# Neural-network predictions for materials that may not exist (not first-principles results)

| Formula | Space group | System | Theory | Remark | Result |
|---|---|---|---|---|---|
| Sn$_2$Ga$_3$IrY$_3$ | P$\bar{6}$2m, No. 189 | - | ML-DFT-r2SCAN | - | imaginary part of the interband dielectric function at 0.75 eV 8.4 |
| Zn$_2$SrSb$_2$ | I4/mmm, No. 139 | - | ML-r2SCAN+rVV10 | - | theoretical density 6.01 g/cm³ |
| IrNi$_2$Au$_2$ | C2/m, No. 12 | - | ML-DFT-r2SCAN | - | theoretical density 16.5 g/cm³ |
| AlNbMn | P4/nmm, No. 129 | - | ML-DFT-r2SCAN | - | electronic density of states at the Fermi level N(E$_F$) 0.532 per eV per atom |
| BeSnAsP | I212121 | Al on Be's site, in the growth that favours it most | ML-r2SCAN with HSE06 band edges | further charges may be stable | charge-state -1 formation energy (E$_F$ at the VB maximum) 3.06 eV |
| SnAgAu$_6$ | I4/mmm, No. 139 | - | ML-DFT-r2SCAN | - | imaginary part of the interband dielectric function at 3 eV 8.5 |
| La8ZnSi3Te4 | R-3m | - | ML-r2SCAN+rVV10 | - | predicted E$_g$ (with SOC) 0.00 eV |
| Ga$_4$AuNi$_2$Ra | R$\bar{3}$m, No. 166 | - | ML-DFT-r2SCAN | - | imaginary part of the interband dielectric function at 0.5 eV 51 |
| C2H9CoNO7Sb2 | P-1 | - | ML-r2SCAN+U+rVV10 shifted to the HSE06 gap | - | predicted offset of the absorption onset above the band gap 0.148 eV |
| Gd$_3$TmIn$_3$Si$_6$Ge$_2$Au | Cm, No. 8 | - | ML-DFT-r2SCAN | - | imaginary part of the interband dielectric function at 2 eV 25.1 |
| ordered Si$_{0.5}$Ge$_{0.5}$B$_3$ | P$\bar{1}$, No. 2 | - | ML-r2SCAN + SOC | - | conduction-electron spin splitting 0.0 meV |
| Ag$_4$SO$_4$Mo | P2$_1$3, No. 198 | (100) face | ML-DFT-r2SCAN | - | occupied surface-state level above the bulk VBM 0.197 eV |